# Values estimated by a neural network for materials that may not exist (not simulated directly)

With ML-r²SCAN+U+rVV10, we obtain for CsKMnCl4 (space group P21/m) a valence-band hole effective mass of 3.3 m₀.
Calculations on Li2CaC3 (space group I4/mmm, #139) with ML-DFT (r2SCAN) yield a valence-band hole effective mass of 0.73 m₀.
With ML-hybrid DFT (HSE06), we obtain for CsTmBeTe3 (space group Cmcm, #63) (remark: 4f levels left out) a predicted band-gap energy of 2.05 eV.
Calculations on Mo5TcC6 (space group P-62m, #189) with ML-DFT (r2SCAN) yield an E_form of -0.13 eV per atom.
With ML-DFT (r2SCAN), we obtain for AgCO2F2 (space group P3m1, #156) a valence-band hole effective mass of 2.37 m₀.
Calculations on a (112) slab of Cu(BF4)F (space group I-4, #82) with ML-r²SCAN+U yield a surface energy γ of 0.22 J/m².
With ML-r²SCAN+rVV10, we obtain for Si0.85Sr0.15O0.906N0.629 glass (remark: a learned potential made the glass) a dens. of 2.97 g/cm3.
With ML-r²SCAN+U, we obtain for a (110) slab of lithium tetrafluoronickelate(II) (space group Imma, #74) (from the bulk band edges) an IP of 7.00 eV.
With ML-r²SCAN+U, we obtain for RaSnTeO6 (space group P321) (remark: without LO-TO splitting) a top zone-centre optical mode of 711 cm-1.
With ML-hybrid DFT (HSE06), we obtain for a (010) slab of ScAsS3 (space group P2_1/m, #11) (from the bulk band edges) an IP of 6.08 eV.
Calculations on Cs3Sr2US6 (space group C2/m) with ML-r²SCAN+rVV10 yield a modulus of rigidity (G) of 20.0 GPa.
With ML-r²SCAN+rVV10, we obtain for 50In2O3·36Al2O3·14Ga2O3 glass (remark: a learned potential made the glass) an E_form of -2.31 eV per atom.
With ML-DFT (r2SCAN), we obtain for the (1-10) surface of Ge2WO5 (space group P1) a surface energy γ of 0.24 J/m².
Calculations on a (201) slab of MgHf2Zn2 (space group P4/mbm, #127) with ML-DFT (r2SCAN) yield a vacuum work function of 4.10 eV.
With ML-DFT (r2SCAN), we obtain for TiTaP2 (space group P-3m1, #164) an incompressibility of 168 GPa.
With ML-r²SCAN+rVV10 with HSE06 band edges, we obtain for the NbIr3 (100) [Pm-3m]/RhF3 (01-12) [R-3c] interface (remark: this method failed a lab check) an electron injection barrier of 1.55 eV.